At the ML model of a dielectric-dependent hybrid+SOC level, the SrTiO3/NaSb0.5Ta0.5O3 heterojunction, (001) orientation, at the in-plane lattice constant of BaSn0.25Ti0.75O3 (remark: this method failed a lab check) shows a valence band offset ΔEv (positive if lower in NaTa0.5Sb0.5O3) of 0.7 eV. At the ML-r2SCAN level, the (11-1) face of Ni2Au (P2/c, #13) shows an E_surf of 1.4 J m-2.